Task: estimate the ML-r2SCAN+rVV10 result for Ta2C(01-11) on MoSe2(0001), fit 2 (remark: this method failed a lab check).
Answer: W_sep 1.03 J/m^2

Task: estimate the ML-r2SCAN+rVV10 result for CuInO2(11-20) on Gd2Sn2O7(110) (remark: this method failed a lab check).
Answer: W_sep 1.29 J/m^2

Task: estimate the ML-r2SCAN+rVV10 result for Bi2O2Se(112) on BaCeO3(010), fit 4 (remark: this method failed a lab check).
Answer: W_sep 1.20 J/m^2

Q: What does ML-r2SCAN+rVV10 give for NbTe2(10-1) on monoclinic HfZrO4(10-2) [ferroelectric hafnia (210)] (remark: this method failed a lab check)?
A: The W_sep is 0.46 J/m^2.

Q: What does ML-r2SCAN+rVV10 give for C2/m NbSb2(20-1) on Pnma TiSi(110) (remark: this method failed a lab check)?
A: The W_sep is 1.74 J/m^2.

Task: estimate the ML-r2SCAN+rVV10 result for cubic ZnS(110) on ScPdSb(100) (remark: this method failed a lab check).
Answer: W_sep 0.75 J/m^2

Q: What does ML-r2SCAN+rVV10 give for Li3TaO4(20-1) on Rh(100), fit 3 (remark: this method failed a lab check)?
A: The W_sep is 1.37 J/m^2.

Task: estimate the ML-r2SCAN+rVV10 result for ScPt(110) on Au(110), fit 2 (remark: this method failed a lab check).
Answer: W_sep 2.89 J/m^2

Q: What does ML-r2SCAN+rVV10 give for AlGaN2(100) [wurtzite (11-20)] on FeP2(101) (remark: this method failed a lab check)?
A: The W_sep is 2.58 J/m^2.

Q: What does ML-r2SCAN+rVV10 give for NiS(11-20) on NaInSe2(10-14) (remark: this method failed a lab check)?
A: The W_sep is 0.50 J/m^2.

Task: estimate the ML-r2SCAN+rVV10 result for Na2Se(110) on ilmenite-type CaSnO3(01-12) (remark: this method failed a lab check).
Answer: W_sep 0.82 J/m^2

Q: What does ML-r2SCAN+rVV10 give for NiSi2(111) on Ba4Sb2O(001) (remark: this method failed a lab check)?
A: The W_sep is 0.87 J/m^2.

Task: estimate the ML-r2SCAN+rVV10 result for CoSi(110) on Sb2Te2Se(0001) (remark: this method failed a lab check).
Answer: W_sep 0.65 J/m^2

Q: What does ML-r2SCAN+rVV10 give for P21212 Pd7Se4(010) on P63/mmc Mg3BN3(10-10) (remark: this method failed a lab check)?
A: The W_sep is 1.45 J/m^2.

Task: estimate the ML-r2SCAN+rVV10 result for ZrC(100) on CaF2(111), fit 3 (remark: this method failed a lab check).
Answer: W_sep 0.60 J/m^2

Task: estimate the ML-r2SCAN+rVV10 result for LaNbO4(110) on YSe(100) (remark: this method failed a lab check).
Answer: W_sep 1.03 J/m^2

Task: estimate the ML-r2SCAN+rVV10 result for RbLaO2(0001) on Ca4Al6O13(100) (remark: this method failed a lab check).
Answer: W_sep 0.98 J/m^2

Task: estimate the ML-r2SCAN+rVV10 result for Fm-3m Pd(100) on P-421m BaS3(001) (remark: this method failed a lab check).
Answer: W_sep 2.50 J/m^2

Task: estimate the ML-r2SCAN+rVV10 result for P4/nmm LiOH(001) on Fdd2 PdF4(100) (remark: this method failed a lab check).
Answer: W_sep 0.62 J/m^2

Task: estimate the ML-r2SCAN+rVV10 result for MnIr(110) on SrS2(100) (remark: this method failed a lab check).
Answer: W_sep 2.33 J/m^2

Q: What does ML-r2SCAN+rVV10 give for Pd2Si(10-10) on Ta4AlC3(0001) (remark: this method failed a lab check)?
A: The W_sep is 4.24 J/m^2.

Q: What does ML-r2SCAN+rVV10 give for KF(100) on AuSn(0001) (remark: this method failed a lab check)?
A: The W_sep is 0.41 J/m^2.

Q: What does ML-r2SCAN+rVV10 give for Cmcm ScSi(010) on P63mc Ru7B3(0001) (remark: this method failed a lab check)?
A: The W_sep is 4.45 J/m^2.

Task: estimate the ML-r2SCAN+rVV10 result for Fm-3m K2O(110) on I41/amd ZrSiO4(110) (remark: this method failed a lab check).
Answer: W_sep 1.40 J/m^2

Task: estimate the ML-r2SCAN+rVV10 result for Ir(110) on Bi2Se3O10(100), fit 3 (remark: this method failed a lab check).
Answer: W_sep 1.63 J/m^2

Q: What does ML-r2SCAN+rVV10 give for P63/mmc MnBi(10-11) on I41/amd ThCl4(101) (remark: this method failed a lab check)?
A: The W_sep is 0.52 J/m^2.

Q: What does ML-r2SCAN+rVV10 give for I-42d CuAlSe2(101) on P4/mmm K2PtCl4(111) (remark: this method failed a lab check)?
A: The W_sep is 0.41 J/m^2.

Q: What does ML-r2SCAN+rVV10 give for TaS3(10-1) on ScAl3N4(010) [wurtzite (11-20)] (remark: this method failed a lab check)?
A: The W_sep is 0.49 J/m^2.

Q: What does ML-r2SCAN+rVV10 give for PbF2(110) on SiS2(110), fit 2 (remark: this method failed a lab check)?
A: The W_sep is 0.20 J/m^2.

Task: estimate the ML-r2SCAN+rVV10 result for Fd-3m LaNi2(111) on I23 Bi12SiO20(110) (remark: this method failed a lab check).
Answer: W_sep 2.80 J/m^2

Task: estimate the ML-r2SCAN+rVV10 result for P42/nmc ZrO2(101) on I4/mcm TlInSe2(100) (remark: this method failed a lab check).
Answer: W_sep 0.45 J/m^2

Q: What does ML-r2SCAN+rVV10 give for MgWO4(010) on BaAg5(0001) (remark: this method failed a lab check)?
A: The W_sep is 0.89 J/m^2.